Estimates, from a fitted model

Columns: ML-estimated shear wave velocity [km/sec]; ML-estimated mean atomic volume [Å³]; ML-estimated coefficient of thermal conductivity [W m⁻¹ K⁻¹]; ML-estimated ΔH_f [eV/atom]
YSbV 2.72, 22, 4.7, -0.77
K3Gd3Te2O12 2.97, 14.9, 2.2, -2.52
NiSbTe 2.40, 21, 25, -0.28
MoC 5.1, 10.3, 130, -0.19
intermetallic CaPb6 1.12, 30, 20, -0.23
ordered Mg0.2Zn0.8S [P3m1, no. 156] 2.82, 20, 6.2, -1.18
Na0.94Ca0.032Al0.968Mg0.06Si2O6 5.1, 10.1, 5.7, -3.17
La0.03Mg2.97Sb2 (lanthanum magnesium antimonide) 1.97, 26, 1.6, -0.50
ScSnTe3 1.72, 31, 1.1, -0.78
KTl2Br3 1.17, 35, 0.40, -1.23
CaCo1.4512S0.3628Ni0.056As2 2.79, 17.2, 11, -0.75
Sr2MgSb2 2.20, 33, 1.1, -1.03
intermetallic GdMo2 2.13, 19.8, 20, 0.01
CdCuBiSe3 (cadmium copper bismuth selenide) 1.61, 25, 0.63, -0.42
Cu2Mo3O4 2.99, 11.8, 5.0, -1.27
F2 1.38, 15.2, 2.3, -0.22